Surrogate-model predictions

cubic BAs (100)/cubic Ag₂O (100) was studied in surrogate r2SCAN+rVV10, where its interface separation energy equals 2.48 J/m².
rhombohedral Y₂C (0001)/hexagonal VB₂ (10-12) was studied in surrogate r2SCAN+rVV10, where its interface separation energy equals 3.39 J/m².
Within surrogate r2SCAN+rVV10, hexagonal TaGe₂ (10-10)/tetragonal Cu₂CdSiTe₄ (110) (remark: this method failed a lab check: work of separation) is found to have an interface separation energy of 1.49 J/m².
cubic ScS (100)/SiC (110) (F-43m) was studied in surrogate r2SCAN+rVV10 (remark: this method failed a lab check: work of separation), where its interface separation energy equals 1.84 J/m².
P63/mmc MoTe2(0001) on Cmce LaOS(110) was studied in surrogate r2SCAN+rVV10, where its interface separation energy equals 0.41 J/m².
cubic GaAs (100)/tetragonal BaZrN₂ (001) was studied in surrogate r2SCAN+rVV10, where its interface separation energy equals 1.38 J/m².
hexagonal LaCu₂ (10-10)/orthorhombic Cu₃Sn (021) was studied in surrogate r2SCAN+rVV10, where its interface separation energy equals 2.59 J/m².
Within surrogate r2SCAN+rVV10, trigonal Si₃N₄ (10-10)/rhombohedral ZnSnF₆ (01-12) is found to have an interface separation energy of 1.29 J/m².
Cmcm HfSi2(001) on P4/nmm BiOF(001) was studied in surrogate r2SCAN+rVV10 (remark: this method failed a lab check: work of separation), where its interface separation energy equals 1.02 J/m².
R-3c LaCuO3(01-12) on Pna21 CdP2(100) was studied in surrogate r2SCAN+rVV10 (remark: this method failed a lab check: work of separation), where its interface separation energy equals 2.43 J/m².
cubic Pd₃Sn (111)/cubic AcH₂ (111) was studied in surrogate r2SCAN+rVV10, where its interface separation energy equals 2.22 J/m².
hexagonal Ta₂GaC (0001)/hexagonal Tm (0001) was studied in surrogate r2SCAN+rVV10, where its interface separation energy equals 3.82 J/m².